# Predictions of a model fitted to DFT for materials that may not exist (not calculations)

ML-r2SCAN+rVV10 run on bilayer CaGeTe3 (remark: this method failed a lab check) finished: separation energy per unit area = 0.279 J m⁻²
ML-r2SCAN+rVV10 run on BiOI homobilayer (remark: this method failed a lab check) finished: separation energy per unit area = 0.270 J m⁻²
ML-r2SCAN+rVV10 run on bilayer SnP (remark: this method failed a lab check) finished: separation energy per unit area = 0.364 J m⁻²
ML-r2SCAN+rVV10 run on VOBr2 homobilayer (remark: this method failed a lab check) finished: separation energy per unit area = 0.235 J m⁻²
ML-r2SCAN+rVV10 run on ThTe2I2 homobilayer (remark: this method failed a lab check) finished: separation energy per unit area = 0.214 J m⁻²
ML-r2SCAN+rVV10 run on bilayer SnY2S4 (remark: this method failed a lab check) finished: separation energy per unit area = 0.338 J m⁻²
ML-r2SCAN+rVV10 run on NiC4N2H8O4 homobilayer (remark: this method failed a lab check) finished: separation energy per unit area = 0.549 J m⁻²
ML-r2SCAN+rVV10 run on bilayer TiTeS (remark: this method failed a lab check) finished: separation energy per unit area = 0.319 J m⁻²
ML-r2SCAN+rVV10 run on TaPd2Te2 homobilayer (remark: this method failed a lab check) finished: separation energy per unit area = 0.374 J m⁻²
ML-r2SCAN+rVV10 run on bilayer LiIO2 (remark: this method failed a lab check) finished: separation energy per unit area = 0.415 J m⁻²
ML-r2SCAN+rVV10 run on PtS2Cl2 homobilayer (remark: this method failed a lab check) finished: separation energy per unit area = 0.254 J m⁻²
ML-r2SCAN+rVV10 run on CuSe homobilayer (remark: this method failed a lab check) finished: separation energy per unit area = 0.374 J m⁻²
ML-r2SCAN+rVV10 run on HfOsTe4 homobilayer (remark: this method failed a lab check) finished: separation energy per unit area = 0.352 J m⁻²
ML-r2SCAN+rVV10 run on NbOCl2 homobilayer (remark: this method failed a lab check) finished: separation energy per unit area = 0.218 J m⁻²
ML-r2SCAN+rVV10 run on TaCoTe2 homobilayer (remark: this method failed a lab check) finished: separation energy per unit area = 0.372 J m⁻²
ML-r2SCAN+rVV10 run on ZnTeO3(H2O) homobilayer (remark: this method failed a lab check) finished: separation energy per unit area = 0.382 J m⁻²
ML-r2SCAN+rVV10 run on YSiI homobilayer (remark: this method failed a lab check) finished: separation energy per unit area = 0.266 J m⁻²
ML-r2SCAN+rVV10 run on InTe homobilayer (remark: this method failed a lab check) finished: separation energy per unit area = 0.229 J m⁻²
ML-r2SCAN+rVV10 run on bilayer ZrNiTe2 (remark: this method failed a lab check) finished: separation energy per unit area = 0.361 J m⁻²
ML-r2SCAN+rVV10 run on GaSiTe homobilayer (remark: this method failed a lab check) finished: separation energy per unit area = 0.255 J m⁻²
ML-r2SCAN+rVV10 run on bilayer CoPtTe4 (remark: this method failed a lab check) finished: separation energy per unit area = 0.720 J m⁻²
ML-r2SCAN+rVV10 run on NiOsSe4 homobilayer (remark: this method failed a lab check) finished: separation energy per unit area = 0.494 J m⁻²
ML-r2SCAN+rVV10 run on Pd2FeCl10 homobilayer (remark: this method failed a lab check) finished: separation energy per unit area = 0.244 J m⁻²
ML-r2SCAN+rVV10 run on bilayer FePTe4 (remark: this method failed a lab check) finished: separation energy per unit area = 0.327 J m⁻²
ML-r2SCAN+rVV10 run on bilayer CoCl2 (remark: this method failed a lab check) finished: separation energy per unit area = 0.207 J m⁻²
ML-r2SCAN+rVV10 run on ScAgP2Se6 homobilayer (remark: this method failed a lab check) finished: separation energy per unit area = 0.253 J m⁻²
ML-r2SCAN+rVV10 run on SrHBr homobilayer (remark: this method failed a lab check) finished: separation energy per unit area = 0.320 J m⁻²
ML-r2SCAN+rVV10 run on CrCuP2S6 homobilayer (remark: this method failed a lab check) finished: separation energy per unit area = 0.268 J m⁻²
ML-r2SCAN+rVV10 run on Nb4Co2CrSe12 homobilayer (remark: this method failed a lab check) finished: separation energy per unit area = 0.350 J m⁻²
ML-r2SCAN+rVV10 run on Ta2CuS4 homobilayer (remark: this method failed a lab check) finished: separation energy per unit area = 0.400 J m⁻²
ML-r2SCAN+rVV10 run on bilayer TaNi2Te3 (remark: this method failed a lab check) finished: separation energy per unit area = 0.354 J m⁻²
ML-r2SCAN+rVV10 run on InTeCl homobilayer (remark: this method failed a lab check) finished: separation energy per unit area = 0.211 J m⁻²